Surrogate-model predictions

Within estimated HSE06, Zr on the O site paired with substitutional Hf on the Zr site (ZrO–HfZr) in baddeleyite (zirconium oxide) is found to have a binding energy (positive if they attract) (Hf_Zr(0) + Zr_O(+1) → Hf_Zr–Zr_O(+1)) of 0.21 eV.
Within ML-HSE06, a pair made of Fe at an interstitial site and an Ag atom occupying a Ce lattice site in fluorite CeO2 is found to have a binding energy (positive if they attract) (Ag_Ce(-1) + Fe_i(+4) → Ag_Ce–Fe_i(+3)) of 1.69 eV.
Pd on Si's site next to interstitial Ni in diamond cubic Si in Fd-3m was studied in ML-estimated HSE06, where its binding energy (positive if they attract) (Fermi level at mid-gap) equals 0.5 eV.
Within ML-HSE06, Li in an interstitial position paired with substitutional F on the O site (Li_i–F_O) in alpha-quartz silicon dioxide in P3221 is found to have a binding energy (positive if they attract) (F_O(-1) + Li_i(-1) → F_O–Li_i(-2)) of -0.03 eV.
Substitutional Sc on the Si site paired with substitutional F on the Si site (ScSi–FSi) in 4H-carborundum was studied in surrogate HSE06, where its binding energy (positive if they attract) (F_Si(+2) + Sc_Si(0) → F_Si–Sc_Si(+2)) equals 1.77 eV.
Cu in an interstitial position paired with substitutional Sr on the Ge site (Cu_i–Sr_Ge) in rutile germanium oxide in P42/mnm was studied in ML-predicted HSE06, where its binding energy (positive if they attract) (between neutral defects) equals 5.15 eV.
Within ML-estimated HSE06, substitutional Zn on the Si site paired with substitutional Zn on the Si site (ZnSi–ZnSi) in zircon-type ZrSiO4 is found to have a binding energy (positive if they attract) (Zn_Si(-2) + Zn_Si(-1) → Zn_Si–Zn_Si(-3)) of -0.15 eV.
Within estimated HSE06, O in an interstitial position paired with a Bi substitutional (O_i–Bi_Ge) in diamond-cubic germanium is found to have a binding energy (positive if they attract) (Bi_Ge(+1) + O_i(0) → Bi_Ge–O_i(+1)) of 0.01 eV.
Within estimated HSE06, Na in an interstitial position paired with substitutional O on the N site (Na_i–O_N) in wurtzite gallium(III) nitride is found to have a binding energy (positive if they attract) (O_N(+1) + Na_i(+1) → O_N–Na_i(+2)) of -0.53 eV.
Within ML-HSE06, Na in an interstitial position paired with Mn in an interstitial position (Na_i–Mn_i) in zincite (zinc(II) oxide) is found to have a binding energy (positive if they attract) (Mn_i(0) + Na_i(+1) + e⁻ → Mn_i–Na_i(0)) of 0.23 eV.
Substitutional Ti on the Zn site paired with substitutional La on the In site (TiZn–LaIn) in indium gallium zinc oxide (InGaZnO4) in P2/m (chemically ordered alloy) was studied in ML-predicted HSE06, where its binding energy (positive if they attract) (between neutral defects) equals 0.11 eV.
F in an interstitial position paired with substitutional Li on the Ga site (F_i–Li_Ga) in beta-gallia in C2/m was studied in surrogate HSE06, where its binding energy (positive if they attract) (Li_Ga(0) + F_i(0) → Li_Ga–F_i(0)) equals 1.58 eV.
Substitutional S on the N site paired with substitutional In on the Al site (SN–InAl) in wurtzite aluminium nitride was studied in ML-HSE06, where its binding energy (positive if they attract) (Fermi level at mid-gap) equals -0.08 eV.
Within estimated HSE06, H in an interstitial position paired with substitutional Al on the Ca site (H_i–Al_Ca) in cubic calcium difluoride is found to have a binding energy (positive if they attract) (Al_Ca(-1) + H_i(-1) → Al_Ca–H_i(-2)) of 0.28 eV.
Within estimated HSE06, O in an interstitial position paired with Ni in an interstitial position (O_i–Ni_i) in tungstenite (tungsten disulphide) in P63/mmc is found to have a binding energy (positive if they attract) (Ni_i(+1) + O_i(0) → Ni_i–O_i(+1)) of 0.23 eV.
Mn in an interstitial position paired with substitutional Ti on the Sc site (Mn_i–Ti_Sc) in bixbyite scandium(III) oxide was studied in surrogate HSE06, where its binding energy (positive if they attract) (between neutral defects) equals 0.58 eV.